Estimates, from a fitted model

# ML-estimated total thermal conductivity [W/m·K]; ML-estimated polycrystalline bulk modulus [GPa]; ML-estimated mean atomic volume [Å^3]; ML-estimated Debye temperature [K]
NaLaI4: 0.59, 14.9, 40.7, 121
Cu3NbS3.86Se0.14: 3.6, 43.4, 20.4, 289
cubic LaO6RbTi2 (Pm-3m, #221): 2.7, 146, 12.57, 502
AgNdTe2: 0.9, 46.1, 29.6, 185
Cs2In12Se19: 0.8, 25.7, 29.9, 166
monoclinic KMo2O8Y (C2/c, #15): 3.1, 72, 14.05, 334
ordered Ag2S0.5Te0.5: 0.22, 57, 21.1, 145
hexagonal Cr0.03Nb2.97S4 (P63/m, #176): 3.0, 100, 19.04, 352
tetragonal PtS0.92Se0.08 (P42/mmc, #131): 13, 133, 18.43, 231
INiSc: 2.6, 39.9, 23.0, 222
Ca2F5Tl: 1.7, 51, 16.08, 297
Al2GeSb6Se14: 0.60, 31.2, 26.5, 181
Nb2C0.9Pd0.1: 19, 238, 14.11, 448
NaH2BF2: 2.0, 21.7, 10.77, 346
Bi4Cl7: 0.73, 24.6, 28.8, 144
LiSe2Ta: 4.3, 76, 17.74, 293